# A fitted model's guesses for materials that may not exist

- Zn$_{21.7}$La$_{17.1}$Si$_{7.4}$O$_{37.1}$N$_{16.7}$ glass: ML-r2SCAN with HSE06's shift (remark: a learned potential made the glass; this method failed a lab check) index of refraction at 633 nm 2.154
- Ga$_{3}$LiK$_{2}$F$_{12}$ [R$\bar{3}$m]: ML-r2SCAN estimated fundamental gap including spin–orbit effects 6.49 eV
- AlCa [Cmcm]: ML-r2SCAN solar energy absorption of an opaque layer 39.7 %
- SnIrFe$_{2}$ [P3m1]: ML-r2SCAN magnetization 1.125 T
- In$_{2}$Zn$_{5}$Te$_{8}$ [I$\bar{4}$m2]: ML-r2SCAN+rVV10 and r2SCAN average LO phonon energy 21.3 meV
- Li3TeSe3Cl [R3m]: ML-r2SCAN+rVV10 hole effective mass m$_{h}$* in the (001) plane 1.04 m_0
- MgSr$_{2}$Ge$_{2}$O$_{7}$ [C2/c], 300 K: ML-r2SCAN coherence contribution to lattice thermal conductivity in percent 25.8
- TmKGeO$_{4}$ [Pnma]: ML-r2SCAN vibrational free energy F$_{vib}$ at T = 50 K 62.2 meV/atom